ScAgSn2S4 in P2/m by ML-r2SCAN => effective mass of holes 0.300 m_0
Co$_{4}$Si$_{3}$Ta in P4/mmm, no. 123 by ML-r2SCAN => formation enthalpy -0.44 eV per atom
CuZn(110)/1L-PtS$_{2}$ by ML-r2SCAN+rVV10 with HSE06 band edges (remark: this method failed a lab check) => E$_{c}$ − E$_{F}$ at the interface 1.01 eV
Al$_{5}$C$_{31}$Fe$_{11}$Si$_{33}$ in P2$_{1}$, no. 4 by ML-r2SCAN => estimated band gap E$_{g}$ 0.00 eV